Estimated by a model fitted to DFT

Formula & Space group & Case & Theory & Binding energy (> 0 is attractive) for Fe$_\text{Hf}^{-}$ + Na$_\text{Hf}^{2-}$ ⇌ (Fe$_\text{Hf}$-Na$_\text{Hf}$)$^{3-}$ [eV] \\
\hline
monoclinic HfO2 & P21/c & Fe on Hf's site next to Na on Hf's site & surrogate HSE06 & 0.33 \\